Estimated by a model fitted to DFT

| Compound | Method | Remark | Work of separation [J/m²] |
|---|---|---|---|
| cubic MgAu (100)/trigonal CaMg₂N₂ (0001) stack | surrogate r²SCAN+rVV10 | this method failed a lab check: work of separation | 1.2 |
| CuPd (110)/SrSnO₃ (001) | surrogate r²SCAN+rVV10 | this method failed a lab check: a work of adhesion's change between two substrates | 1.5 |
| Rh(111) on ZnTiO3(10−14) (ilmenite structure) | surrogate r²SCAN+rVV10 | this method failed a lab check: a work of adhesion's change between two substrates | 1.4 |
| Rh (001)/HfN (001) | surrogate r²SCAN+rVV10 | this method has passed no lab check, and failed one on pairs that react | 4.4 |